Estimated by a model fitted to DFT

Task: estimate the ML-predicted r²SCAN+rVV10 result for a TiSi2(001) [Cmcm]/Al4CO4(110) stack (remark: this method failed a lab check: work of separation).
Answer: W_sep 0.78 J/m2

Task: estimate the ML-predicted r²SCAN+rVV10 result for a LuIr2(100)/MgIn2S4(100) stack (remark: this method failed a lab check: work of separation).
Answer: W_sep 2.6 J/m2

Q: What does ML-predicted r²SCAN+rVV10 give for F-43m InP(111)B on P63/mmc Na3P(0001)?
A: The W_sep is 1.16 J/m2.

Q: What does ML-predicted r²SCAN+rVV10 give for Pnma ZrPtGe(101) on Cmc21 MoP2(010)?
A: The W_sep is 2.18 J/m2.

Task: estimate the ML-predicted r²SCAN+rVV10 result for a W5Si3(100)/AgTaF6(001) stack (remark: this method failed a lab check: work of separation).
Answer: W_sep 1.65 J/m2

Task: estimate the ML-predicted r²SCAN+rVV10 result for a Cu(111)/Mo2C(111) stack.
Answer: W_sep 3.45 J/m2

Task: estimate the ML-predicted r²SCAN+rVV10 result for R3m ZrCl2(0001) on I-42d ZnSnSb2(110).
Answer: W_sep 0.16 J/m2

Q: What does ML-predicted r²SCAN+rVV10 give for a CoSn2(100)/CoGe2(110) stack?
A: The W_sep is 2.49 J/m2.

Task: estimate the ML-predicted r²SCAN+rVV10 result for a CrB(021)/Cu(100) stack.
Answer: W_sep 4.07 J/m2

Q: What does ML-predicted r²SCAN+rVV10 give for a β-W(100)/TeO3(01-12) stack (remark: this method failed a lab check: work of separation)?
A: The W_sep is 7.13 J/m2.

Q: What does ML-predicted r²SCAN+rVV10 give for a LaSb5O12(10-14)/PbSb2O6(10-11) stack?
A: The W_sep is 0.85 J/m2.

Task: estimate the ML-predicted r²SCAN+rVV10 result for a Ni2Ge(100)/Ca3V2O8(100) stack (remark: this method failed a lab check: work of separation).
Answer: W_sep 0.97 J/m2

Task: estimate the ML-predicted r²SCAN+rVV10 result for a Pt(111)/Ti3AlN(111) stack.
Answer: W_sep 5.88 J/m2

Q: What does ML-predicted r²SCAN+rVV10 give for a Ti3AlC(111)/CsAgO(101) stack (remark: this method failed a lab check: work of separation)?
A: The W_sep is 0.97 J/m2.

Task: estimate the ML-predicted r²SCAN+rVV10 result for a ScPd3(111)/Sr3V2O8(0001) stack (remark: this method failed a lab check: work of separation).
Answer: W_sep 1.27 J/m2

Q: What does ML-predicted r²SCAN+rVV10 give for a Ni3Si(110)/TaSe3(001) stack?
A: The W_sep is 2.47 J/m2.

Task: estimate the ML-predicted r²SCAN+rVV10 result for a Ti(0001)/TaON(100) stack (remark: this method failed a lab check: work of separation).
Answer: W_sep 3.9 J/m2

Q: What does ML-predicted r²SCAN+rVV10 give for a HfIr3(100)/YP(100) stack?
A: The W_sep is 4.51 J/m2.

Task: estimate the ML-predicted r²SCAN+rVV10 result for a CuAlSe2(101)/Sr2TiO4(110) stack.
Answer: W_sep 1.48 J/m2

Q: What does ML-predicted r²SCAN+rVV10 give for I41md NbAs(103) on P63/mmc Zr2InN(10-10)?
A: The W_sep is 1.8 J/m2.

Task: estimate the ML-predicted r²SCAN+rVV10 result for a Pd2Ge(10-10)/MoP(0001) stack.
Answer: W_sep 4.03 J/m2

Task: estimate the ML-predicted r²SCAN+rVV10 result for the B-type pentoxide-structured Nb2O5(111)/La(111) interface (remark: this method failed a lab check: a work of adhesion's change between two substrates).
Answer: W_sep 2.57 J/m2

Q: What does ML-predicted r²SCAN+rVV10 give for Fm-3m Co(100) on I4/m Ta4N5(001)?
A: The W_sep is 2.5 J/m2.

Task: estimate the ML-predicted r²SCAN+rVV10 result for a Cu(111)/NaInSe2(10-14) stack (remark: this method failed a lab check: work of separation).
Answer: W_sep 1.11 J/m2